Cu2SnPS4F (space group P2, no. 3) by ML-r2SCAN+rVV10 → mh* 1.13 m_0
potassium dysprosium iodide (KDy2I7) (space group P21/c, no. 14) by ML-r2SCAN+rVV10 → mh* 2.89 m_0